crystal, space group, method, vibrational Helmholtz energy A_vib at 200 K [meV/atom]
Sr2LaCu2TlO7, P-1, ML-r2SCAN, 32.6
Ca4P2Se, I-42d, ML-r2SCAN+rVV10, 13.2